Surrogate-model predictions

Formula & Symmetry & Case & Theory & Remark & Result \\
\hline
α-quartz SiO2 & - & nearest-neighbor pair of interstitial C and S at an O site & estimated HSE06 & - & stabilization energy of the pair in S_O(0) + C_i(+1) → S_O–C_i(+1) 0.82 eV \\
monoclinic HfO2 & - & Si-on-O substitution as a nearest neighbour of an extra Li atom between lattice sites & ML-estimated HSE06 & - & binding energy with pair and constituents neutral 2.75 eV \\
4H-SiC & P63mc & B at a Si site next to F substituting for Si & surrogate HSE06 & shallow levels aren't counted & transition level above valence band (0/-1) 2.32 eV \\
diamond cubic Si & Fd-3m & substitutional Ag on the Si sublattice paired with Be replacing a Si atom & estimated HSE06 & shallow levels aren't counted & 0/-1 level, VBM-referenced 0.27 eV \\